AlGeTe3 in P-31m, trigonal by ML-r2SCAN+rVV10 → vibrational free energy (200 K) -4.8 meV/atom
NiCl2 in C2/m by ML-r2SCAN+rVV10 → vibrational free energy (200 K) 17.4 meV/atom
F5GeSr in P63/mmc, hexagonal by ML-r2SCAN+U → vibrational free energy (200 K) 25.2 meV/atom
GeIrS14Sc3Ta4 in F-43m, cubic by ML-DFT-r2SCAN → vibrational free energy (200 K) 24.7 meV/atom
iron terbium indium selenide (FeTb2InSe4) in R3m, rhombohedral by ML-DFT-r2SCAN → vibrational free energy (200 K) -14.6 meV/atom
NbOCl3 in C2 by ML-r2SCAN+rVV10 → vibrational free energy (200 K) 22.7 meV/atom
ScIn in Pm-3m by ML-DFT-r2SCAN → vibrational free energy (200 K) -3.9 meV/atom
As2Ge2HgSb4Zn2 in I-4, tetragonal by ML-r2SCAN+rVV10 → vibrational free energy (200 K) -7.1 meV/atom
Cr3Se3Te in Cm, monoclinic by ML-DFT-r2SCAN → vibrational free energy (200 K) 5.8 meV/atom
calcium vanadium zinc oxide (Ca2V4ZnO13) in Pnma, orthorhombic by ML-DFT-r2SCAN → vibrational free energy (200 K) 62.1 meV/atom
CuTe (cupric telluride) in Cmcm, orthorhombic by ML-DFT-r2SCAN → vibrational free energy (200 K) -16.3 meV/atom
strontium copper vanadium oxide (SrCuV2O7) in P-1, triclinic by ML-DFT-r2SCAN → vibrational free energy (200 K) 58.6 meV/atom
B2CuFeLaO7 in R-3, rhombohedral by ML-r2SCAN+U → vibrational free energy (200 K) 77.3 meV/atom
SnV4S8 in F-43m by ML-DFT-r2SCAN → vibrational free energy (200 K) 30.3 meV/atom
intermetallic K6ZnSn2 in Pc, monoclinic by ML-DFT-r2SCAN → vibrational free energy (200 K) -30.9 meV/atom
CaGe3S4 in Pm by ML-DFT-r2SCAN → vibrational free energy (200 K) 10.1 meV/atom
lanthanum calcium platinum oxide (La2CaPtO6) in R-3, rhombohedral by ML-DFT-r2SCAN → vibrational free energy (200 K) 42.3 meV/atom
cesium cadmium selenide (Cs2Cd3Se4) in Ibam, orthorhombic by ML-r2SCAN+rVV10 → vibrational free energy (200 K) -24.6 meV/atom
BaMg3Se3Sn4Te9 in P-6c2, hexagonal by ML-r2SCAN+rVV10 → vibrational free energy (200 K) -17.9 meV/atom
AgGaSSe in Cc, monoclinic by ML-DFT-r2SCAN → vibrational free energy (200 K) 0.3 meV/atom
FO7Pa3 in Cm, monoclinic by ML-DFT-r2SCAN → vibrational free energy (200 K) 42.5 meV/atom
lithium barium zinc nitride (LiBa2Zn2N3) in C2/c, monoclinic by ML-DFT-r2SCAN → vibrational free energy (200 K) 27.8 meV/atom
C2CuO6Zn in Pmc21, orthorhombic by ML-DFT-r2SCAN → vibrational free energy (200 K) 94.1 meV/atom
Ag2BaSSe3Si in P1, triclinic by ML-r2SCAN+rVV10 → vibrational free energy (200 K) -5.8 meV/atom
cadmium magnesium telluride (CdMg3Te4) in Pmn21, orthorhombic by ML-DFT-r2SCAN → vibrational free energy (200 K) -7.3 meV/atom
intermetallic LaGa2 in Fd-3m, cubic by ML-DFT-r2SCAN → vibrational free energy (200 K) -10.9 meV/atom
Hf5H4S2 in P-3m1 by ML-r2SCAN+rVV10 → vibrational free energy (200 K) 80.3 meV/atom
GeIrO6Sr in P-31c, trigonal by ML-DFT-r2SCAN → vibrational free energy (200 K) 58.7 meV/atom
titanium tin oxide (Ti7SnO16) in P21/m, monoclinic by ML-DFT-r2SCAN → vibrational free energy (200 K) 65.5 meV/atom
AgO6SbSr2 in P21/c, monoclinic by ML-DFT-r2SCAN → vibrational free energy (200 K) 43.7 meV/atom
Ca2Ba2O7 in Imma by ML-r2SCAN+U → vibrational free energy (200 K) 35.6 meV/atom
CaO2 (calcium dioxide) in C2/c, monoclinic by ML-DFT-r2SCAN → vibrational free energy (200 K) 54.2 meV/atom